At the ML-DFT (r2SCAN) level, SnCd2Li4GeO8(101) in Pm shows a valence band maximum below the vacuum level of 5.97 eV.
At the ML-DFT (r2SCAN) level, HgAg2GeTeS3(010) in Cm shows a valence band maximum below the vacuum level of 5.70 eV.
According to ML-DFT (r2SCAN), BiAgS2(100) in Pnma has a valence band maximum below the vacuum level of 5.28 eV.
At the ML-DFT (r2SCAN) level, Al2MgLa2O7(201) in P-42_1m shows a valence band maximum below the vacuum level of 5.63 eV.
At the ML-r2SCAN+rVV10 level, the (111) surface of Ga2ZrO5 in Cmcm shows a valence band maximum below the vacuum level of 6.97 eV.
At the ML-r2SCAN+rVV10 level, Re2PS4Cl2(001) in P-1 shows a valence band maximum below the vacuum level of 6.30 eV.
At the ML-DFT (r2SCAN) level, ZrPt2O6(10-1) in P2/m shows a valence band maximum below the vacuum level of 6.35 eV.
According to ML-DFT (r2SCAN), the (10-2) surface of Eu2BiAs6P3O27 in P21/m has a valence band maximum below the vacuum level of 7.92 eV.
According to ML-r2SCAN+U, WCu2O4(110) in P4_122 has a valence band maximum below the vacuum level of 5.54 eV.
According to ML-DFT (r2SCAN), FeZr2YS2O5(10-1) in P-1 has a valence band maximum below the vacuum level of 5.66 eV.
According to ML-DFT (r2SCAN), CuAt2O6(101) in P2_1 has a valence band maximum below the vacuum level of 6.21 eV.
At the ML-DFT (r2SCAN) level, PdMg15S16(211) in Im-3m shows a valence band maximum below the vacuum level of 5.16 eV.